# Surrogate-model predictions

| Compound | Symmetry | Case | Theory | Remark | Result |
|---|---|---|---|---|---|
| La2ZrSe5 | Pnma | - | ML-DFT (r2SCAN) | - | electron band mass 0.89 mₑ |
| magnesium | I4$_1$/amd | single nickel impurity atom | ML-DFT (r2SCAN) | - | solution energy E$_{sol}$ (elemental solute reference) 0.29 eV |
| amorphous Sc54Co19Ca16La11 oxide | - | - | ML-DFT (r2SCAN) | a learned potential made the glass | total dielectric constant (electronic + ionic) 18.9 |
| VP$_2$O$_4$Cl$_7$ | P$\bar{1}$ | nitrogen at the oxygen position, at the defect's most favorable μ limit | ML-r²SCAN with HSE06 band edges | further charges may be stable | defect formation energy at mid-gap 2.42 eV |
| RbNpNbO$_6$ | Imma | - | ML-DFT (r2SCAN) | - | predicted band-gap energy 1.61 eV |
| Ti$_3$MoAl | Cmcm | (111) facet | ML-DFT (r2SCAN) | - | ΔE_OOH* (r2SCAN) 1.50 eV |
| RbAs$_3$O$_8$ | P$\bar{3}$ | - | ML-DFT (r2SCAN) | - | r2SCAN-BTE orientationally averaged lattice thermal conductivity at 300 K in the isotopically pure limit 2.70 W/(m K) |
| CuAl5Si | P-6m2 | - | ML-r²SCAN, from the Fermi surface | - | mean plasma frequency 8.19 eV |
| Sn(100)/O-terminated PdCoO$_2$(0001) (delafossite type) interface | - | - | ML-r²SCAN+rVV10 | this method failed a lab check | ideal work of separation 2.32 J/m2 |
| amorphous 48.1Ta$_2$O$_5$-32.6TiO$_2$-19.3ZrO$_2$ (mol%) | - | - | ML-r²SCAN+rVV10 | a learned potential made the glass | energy of formation -3.16 eV atom⁻¹ |
| Mg$_4$AsS$_3$ | I4/mmm | - | ML-DFT (r2SCAN) | - | bulk elastic modulus 73 GPa |
| La5PtGe2 | Pbam | (001) surface | ML-DFT (r2SCAN) | - | vacuum work function 2.55 eV |
| HfW2O8 | P-3m1 | - | ML-r²SCAN and r²SCAN+rVV10 | - | optical dielectric constant 3.50 |
| Ag(001)/Cu$_2$O(111) (cuprite type) interface | - | - | ML-r²SCAN+rVV10 | this method failed a lab check | ideal work of separation 1.61 J/m2 |
| MAX-phase Zr$_2$InN(0001) on top of trigonal CaMg$_2$As$_2$(0001) | - | - | ML-r²SCAN+rVV10 with HSE06 band edges | this method failed a lab check | electron Schottky barrier 0.32 eV |
| barium stannate | R$\bar{3}$m | interstitial hydrogen, at the defect's most favorable μ limit | ML-r²SCAN with HSE06 band edges | further charges may be stable | defect formation energy at mid-gap 0.00 eV |
| LaCu2Se2 | Pnma | (210) surface, from the bulk band edges | ML-hybrid DFT (HSE06) | - | ionization potential 4.60 eV |
| Mg3InSb2P | C2221 | (001) surface | ML-r²SCAN+rVV10 | - | surface energy per unit area 0.66 J/m2 |
| antimony telluride | R32 | - | ML-r²SCAN and r²SCAN+rVV10 | - | optical dielectric constant 31.7 |
| scandium disilicate | P$\bar{6}$2c | (11$\bar{2}$2) facet, from the bulk band edges | ML-DFT (r2SCAN) | - | ionization potential 7.72 eV |
| La$_2$Pt$_8$Sn | Amm2 | (001) facet | ML-DFT (r2SCAN) | - | ΔE_S* (r2SCAN) -2.27 eV |
| aluminum nitride | P6$_3$mc | chromium at the aluminum position | ML-hybrid DFT (HSE06) | further charges may be stable | (0/-1) acceptor level above the valence band 3.69 eV |
| Tb$_2$SnSiH$_2$ | Amm2 | - | ML-DFT (PBEsol) | 4f levels left out | predicted band-gap energy 0.00 eV |
| amorphous Ta$_{23}$Sb$_{18}$S$_{56}$Se$_3$ | - | - | an ML model of a learned potential | - | ρ 4.89 g/cm³ |